Estimates, from a fitted model

ML-estimated lattice parameter a [nm]:
Ca₆Nd₂Ti₄O₁₇ (P6₃/mmc) = 0.5686
Y₃InN (Pm3̄m) = 0.4778
RbPdF₆ (R3̄) = 0.771
Ta₀.₄₉₄Hf₀.₅Nb₀.₀₀₃₃Ti₀.₀₀₂₂W₀.₀₀₀₅C₀.₉₆ (Fm3̄m) = 0.4493
Rb₁₄Mo₂N₈O (P3̄) = 0.949
Na₃MgGe₂ClO₆ (Fd3̄m) = 1.053
Yb2Pd (I4/mcm) = 0.888
RbIn2Mg4 (I4/mcm) = 0.905
Sr3Ni3Sb4 (I-43d) = 0.5535
Sn₀.₇₈Mo₀.₂₂S₂ (P6̄m2) = 0.4158
Na₂TiSi₃O₉ (P6₃/m) = 0.770
MgGaGeH (P3m1) = 0.4025
Sm₀.₉Er₀.₁ (R3̄m) = 0.5786
SrNi₄As₁₂ (Im3̄) = 0.886
Ir₀.₉Nb₀.₁ (Fm3̄m) = 0.724
CoGe0.3P0.7 (P213) = 0.5810
Bi₀.₉₇Sb₀.₀₃ (R3̄m) = 0.4514
CsK₂ErAs₂O₈ (P3̄m1) = 0.5722
RbYTi8O8 (P4/mcc) = 0.680
Sc₀.₅Nb₀.₅ (P6₃/mmc) = 0.3156
Na9PO3 (Pm-3m) = 0.5804
Al4InSe3 (I4/mcm) = 0.736
Ca₁₃Ag₅₀Ge₂₂ (Im3̄) = 0.868
TmSeF (P4/nmm) = 0.4053
SiSbO₃ (R3̄) = 0.668
Rb₂InAgBr₆ (Fm3̄m) = 1.104
SmBeSb (P6₃/mmc) = 0.4077
Zn2SiCr (Fm-3m) = 0.4373
KYCu2Br2O3 (R32) = 0.4762
Ca₀.₉₈Eu₀.₀₂Fe₂Si₂ (I4/mmm) = 0.3998
GaAg₀.₉Pd₀.₁ (Pm3̄m) = 0.6009
Na₂Li₁₈Sn₁₇ (P31m) = 0.957